Estimates, from a fitted model

Table. ML-estimated tensile modulus [GPa].
Sm2Pb2O7: 182
As1 Au1 Cd1 O4: 64
Sr2 Tl1: 25.5
Ge2 O5 Rb2: 51
HfIr21Mn3: 434
Ti5.024Si2.504Al0.4578N0.0142: 230
Al4 Cd1 S1 Sb4: 66
B3 Ga3 N2 Nb2: 262
Co1 Li1 O4 V1: 125
Ca4 Ge2 N6 Sr1: 126
Fe3.5Ge0.5N0.95: 197
HfAl0.6Ge2.4: 180
Eu2 Ga2 Mg1 O7 (space group I4/mmm, tetragonal): 183
V0.7Hf0.3C0.967: 444
B1 Nb1 Si1: 388
NiCo2Ge: 162
Au0.19Gd1.81Si2O7: 151
Ti0.69V0.31C: 477
Al1 P1 Sc3: 172
Nb3 Pd4: 185
Au2 Ga1 Mn1: 63
Au5 Ge1 (space group R32, rhombohedral): 56
Dy0.94Ho0.06: 61
Al3 Co2 Os2: 289